Values estimated by a neural network for real and hypothetical materials (not simulated directly)

| Formula | Functional | Result |
|---|---|---|
| PtCoO2 (11-20) (R-3m) deposited on zirconium dodecaboride (110) (Fm-3m), coincidence cell 2 | ML-r2SCAN+rVV10 | work function of PtCoO2 minus that of ZrB12 0.04 eV |
| magnesium (0001) (P6_3/mmc) deposited on niobium arsenide (001) (I4_1md) | ML-r2SCAN+rVV10 | work function of Mg minus that of NbAs -0.24 eV |
| dititanium carbide (100) (Fd-3m) deposited on nickel diantimonide (101) (Pnnm) | ML-r2SCAN+rVV10 | work function of Ti2C minus that of NiSb2 -0.84 eV |
| P63/mmc Mg(0001) on P63/mmc Tm(0001) | ML-r2SCAN+rVV10 | work function of Mg minus that of Tm 0.43 eV |
| nickel monosilicide (001) (Pnma) deposited on tantalum nitride (100) (Fm-3m) | ML-r2SCAN+rVV10 | work function of NiSi minus that of TaN 1.47 eV |
| platinum (111) (Fm-3m) deposited on lanthanum tristannide (110) (Pm-3m) | ML-r2SCAN+rVV10 | work function of Pt minus that of LaSn3 2.08 eV |
| TaRu (110) (P4/mmm) deposited on copper (110) (Fm-3m), coincidence cell 4 | ML-r2SCAN+rVV10 | work function of TaRu minus that of Cu 0.13 eV |
| tin (110) (I4_1/amd) deposited on chromium (110) (Im-3m) | ML-r2SCAN+rVV10 | work function of Sn minus that of Cr -0.31 eV |
| neodymium monosulfide (100) (Fm-3m) deposited on dihafnium silicide (211) (I4/mcm) | ML-r2SCAN+rVV10 | work function of NdS minus that of Hf2Si -1.99 eV |
| Pm-3m TiTc(100) on P63/mmc PdTe(10-11), fit 3 | ML-r2SCAN+rVV10 | work function of TiTc minus that of PdTe -0.65 eV |
| LiPd (10-10) (P-6m2) deposited on molybdenum ditelluride (001) (P2_1/m) | ML-r2SCAN+rVV10 | work function of LiPd minus that of MoTe2 -0.35 eV |
| rhenium (10-11) (P6_3/mmc) deposited on copper (110) (Fm-3m) | ML-r2SCAN+rVV10 | work function of Re minus that of Cu 0.48 eV |
| Fm-3m Al(100) on P4/mmm MnGa(001) | ML-r2SCAN+rVV10 | work function of Al minus that of MnGa 0.28 eV |
| niobium (110) (Im-3m) deposited on lanthanum (0001) (P6_3/mmc) | ML-r2SCAN+rVV10 | work function of Nb minus that of La 1.36 eV |
| ruthenium (0001) (P6_3/mmc) deposited on platinum digermanide (110) (Pnnm) | ML-r2SCAN+rVV10 | work function of Ru minus that of PtGe2 0.67 eV |
| magnesium (0001) (P6_3/mmc) deposited on tantalum digermanide (10-10) (P6_222) | ML-r2SCAN+rVV10 | work function of Mg minus that of TaGe2 -0.27 eV |
| Pbcn W2C(111) on I4/mcm Hf2Nb(101) | ML-r2SCAN+rVV10 | work function of W2C minus that of Hf2Nb 0.71 eV |
| dihafnium silicide (001) (I4/mcm) deposited on tungsten diboride (0001) (P6_3/mmc) | ML-r2SCAN+rVV10 | work function of Hf2Si minus that of WB2 -0.69 eV |
| Cmcm TiSi2(010) on Fm-3m AcH2(111) | ML-r2SCAN+rVV10 | work function of TiSi2 minus that of AcH2 2.56 eV |
| niobium phosphide (103) (I4_1md) deposited on tetrapalladium sulfide (100) (P-42_1c) | ML-r2SCAN+rVV10 | work function of NbP minus that of Pd4S 0.06 eV |
| molybdenum ditelluride (001) (P2_1/m) deposited on niobium diantimonide (001) (C2/m) | ML-r2SCAN+rVV10 | work function of MoTe2 minus that of NbSb2 1.08 eV |
| tetrapalladium sulfide (110) (P-42_1c) deposited on TaRu (101) (P4/mmm) | ML-r2SCAN+rVV10 | work function of Pd4S minus that of TaRu 0.13 eV |
| TbZn (111) (Pm-3m) deposited on SrNb4O6 (001) (P4/mmm) | ML-r2SCAN+rVV10 | work function of TbZn minus that of SrNb4O6 0.14 eV |
| lead (111) (Fm-3m) deposited on titanium nitride (100) (Fm-3m) | ML-r2SCAN+rVV10 | work function of Pb minus that of TiN 0.86 eV |